Estimated by a model fitted to DFT

Task: estimate the estimated HSE result for a tantalum atom occupying an aluminum lattice site adjacent to an interstitial copper atom in α-Al₂O₃ (space group #167) (remark: shallow levels aren't counted).
Answer: (3+/2+) level's depth below the conduction band minimum 3.99 eV

Q: What does ML-predicted HSE give for Ta on Zr's site next to interstitial Zr in monoclinic ZrO2 (space group P21/c) (remark: shallow levels aren't counted)?
A: The (4+/3+) level's depth below the conduction band minimum is 2.06 eV.

Task: estimate the ML-predicted HSE result for an iodine atom occupying a phosphorus lattice site adjacent to an interstitial potassium atom in ZB InP (remark: shallow levels aren't counted).
Answer: (3+/+) level's depth below the conduction band minimum 0.45 eV

Q: What does estimated HSE give for F on O's site next to interstitial Cu in monoclinic HfO2 (space group P21/c) (remark: shallow levels aren't counted)?
A: The (3+/2+) level's depth below the conduction band minimum is 3.62 eV.